{"compound": "Hf2Ni/diamond(111)", "method": "ML-r²SCAN", "interface energy [J/m²]": 2.41}
{"compound": "LaMn4O(BO3)3", "space_group": "Cm", "system": "(20-3) surface", "method": "ML-r²SCAN+U+rVV10", "surface energy [J/m²]": 1.00}
{"compound": "Pb(100) contact to PbI2 monolayer", "method": "ML-r²SCAN+rVV10 with HSE06 band edges", "remark": "this method failed a lab check", "electron barrier [eV]": -0.24}
{"compound": "CaFeN", "space_group": "P42/mmc", "method": "ML-r²SCAN", "plasma frequency [eV]": 1.63}
{"compound": "non-crystalline Ti-Al-Zr-O (cation ratio Ti:Al:Zr = 73:18:9)", "method": "ML-r²SCAN", "remark": "a learned potential made the glass", "static dielectric constant": 25.4}
{"compound": "AlAs3Rh4Sr2", "space_group": "P4/m", "method": "ML-r²SCAN", "formation energy [eV per atom]": -0.89}
{"compound": "Ag2BeGe4Mo3Na6O22", "space_group": "P1", "method": "ML-r²SCANh", "formation energy [eV per atom]": -1.94}
{"compound": "YSc3Cu4", "space_group": "P4/mmm", "method": "ML-r²SCAN", "shear modulus [GPa]": 41.4}
{"compound": "orthorhombic CrB(010) contact on cubic BAs(110)", "method": "ML-r²SCAN+rVV10 with HSE06 band edges", "remark": "this method failed a lab check", "electron barrier [eV]": 1.37}
{"compound": "MgPd2Al2", "space_group": "C2/m", "method": "ML-r²SCAN", "bulk modulus [GPa]": 116}
{"compound": "Na2O3Si", "space_group": "C2/m", "method": "ML-HSE06", "electronic permittivity": 2.41}
{"compound": "CuS2/InP(001)", "method": "ML-r²SCAN with HSE06 band edges", "remark": "this method failed a lab check", "electron barrier [eV]": 0.28}
{"compound": "crystalline Zr3Ti on amorphous Al2O3", "method": "ML-r²SCAN", "remark": "a learned potential made the glass; this method failed a lab check", "effective work function [eV]": 3.61}
{"compound": "stack with a mixed oxide of calcium (50%) and molybdenum (50%) between amorphous SiO2 and amorphous HfO2", "method": "ML-r²SCAN", "remark": "a learned potential made the glass; this method failed a lab check; the HfO2 is largely crystalline", "threshold shift [V]": -0.518}
{"compound": "Fe3Mn", "space_group": "Fm-3m", "method": "ML-r²SCAN", "plasma frequency [eV]": 5.88}
{"compound": "H5NaO6P2", "space_group": "Cc", "method": "ML-r²SCAN+U+rVV10", "shear modulus [GPa]": 12.6}